Surrogate-model predictions

Fm-3m Pd(110)/Pmn21 AgCu2PS4(110) interface / surrogate r2SCAN+rVV10 (remark: this method failed a lab check: work of separation) / work of separation: 1.65 J m-2
R-3m Sr3P2O8(0001) on Fm-3m Rb2O(111) / surrogate r2SCAN+rVV10 / work of separation: 0.65 J m-2
Cmcm ZrSi(010) on Cmcm TiSi2(010) / surrogate r2SCAN+rVV10 / work of separation: 2.97 J m-2
Cmcm FeAl6(111)/Fm-3m Au(111) interface / surrogate r2SCAN+rVV10 / work of separation: 2.67 J m-2
C2/m TaAs2(10-1)/P63mc CdS(10-10) interface / surrogate r2SCAN+rVV10 (remark: this method failed a lab check: work of separation) / work of separation: 0.6 J m-2
I41/amd Mo2N(001)/Pm-3m NbO(100) interface / surrogate r2SCAN+rVV10 / work of separation: 4.88 J m-2
P6/mmm MgB2(10-10) on Pbam Pb3O4(110) / surrogate r2SCAN+rVV10 (remark: this method failed a lab check: work of separation) / work of separation: 2.58 J m-2
Fm-3m LaBi(100) on P6/mmm TiB2(10-12) / surrogate r2SCAN+rVV10 / work of separation: 1.88 J m-2
I4/mcm TiSb2(110)/P-3m1 TiSe2(0001) interface / surrogate r2SCAN+rVV10 / work of separation: 0.64 J m-2
I4/m Hf5Te4(100) on I41/a CaZnF4(001) / surrogate r2SCAN+rVV10 (remark: this method failed a lab check: work of separation) / work of separation: 0.75 J m-2
F-43m NbFeSb(110)/Fm-3m Li2S(110) interface / surrogate r2SCAN+rVV10 / work of separation: 1.42 J m-2
P-6m2 MoP(10-10)/Pm-3m NdCd(111) interface / surrogate r2SCAN+rVV10 / work of separation: 2.52 J m-2
P212121 ZnO2H2(001)/P2/c ScTaO4(010) interface / surrogate r2SCAN+rVV10 / work of separation: 1.65 J m-2
W-terminated W2B(001)/La(001) interface / surrogate r2SCAN+rVV10 (remark: this method has passed no lab check, and failed one on pairs that react) / work of separation: 2.99 J m-2
I41/amd Mo2N(101)/Pna21 MgSiN2(100) interface / surrogate r2SCAN+rVV10 (remark: this method failed a lab check: work of separation) / work of separation: 2.82 J m-2
I4/mmm MoSi2(101)/Pm-3m Pd3Sn(100) interface / surrogate r2SCAN+rVV10 / work of separation: 4.02 J m-2
P6/mmm YCo5(0001) on Fm-3m PbS(100) / surrogate r2SCAN+rVV10 (remark: this method failed a lab check: work of separation) / work of separation: 2.03 J m-2
Fm-3m Ca(111)/Fm-3m Pb(111) interface / surrogate r2SCAN+rVV10 / work of separation: 1.3 J m-2
Fm-3m Ag(111) on P-6m2 WC(11-20) / surrogate r2SCAN+rVV10 / work of separation: 2.59 J m-2
Pm-3m TmTl(110)/Fd-3m YRh2(111) interface / surrogate r2SCAN+rVV10 / work of separation: 2.77 J m-2
P6/mmm YbSi2(10-11)/Pbam Ru5Si3(110) interface / surrogate r2SCAN+rVV10 / work of separation: 3.76 J m-2
ZrO2-terminated BaZrO3(001)/Ca(111) interface / surrogate r2SCAN+rVV10 (remark: this method failed a lab check: a work of adhesion's change between two substrates) / work of separation: 1.23 J m-2
Pm-3m ErMg(100)/F-43m NiMnSb(100) interface / surrogate r2SCAN+rVV10 / work of separation: 3.2 J m-2
F-43m CdTe(110) on R-3m CaCN2(01-12) / surrogate r2SCAN+rVV10 / work of separation: 0.32 J m-2